Q: What does ML-r2SCAN+rVV10 give for a (0001) slab of Mo2ScRbO8 (space group P-3m1)?
A: The E_vac − E_VBM is 6.77 eV.

Q: What does ML-r2SCAN+rVV10 give for the (111) surface of CdCl2 (space group Fm-3m)?
A: The E_vac − E_VBM is 8.05 eV.

Task: estimate the ML-r2SCAN+rVV10 result for the (111) surface of CaAg2SnS4 (space group P-42m).
Answer: E_vac − E_VBM 5.47 eV

Task: estimate the ML-r²SCAN result for a (110) slab of Hf2CdO5 (space group Cmcm).
Answer: E_vac − E_VBM 6.52 eV

Q: What does ML-r2SCAN+rVV10 give for a (110) slab of CdZnTe2 (space group I-42d)?
A: The E_vac − E_VBM is 5.50 eV.

Q: What does ML-r²SCAN give for a (100) slab of AgNd2CsSe4 (space group Cmcm) (remark: 4f levels left out)?
A: The E_vac − E_VBM is 4.70 eV.

Q: What does ML-r²SCAN give for a (021) slab of Ce2NaAsP3N9 (space group Fmm2)?
A: The E_vac − E_VBM is 3.72 eV.

Q: What does ML-r²SCAN give for a (0001) slab of Ta2BaAs2O9 (space group R-3m)?
A: The E_vac − E_VBM is 5.62 eV.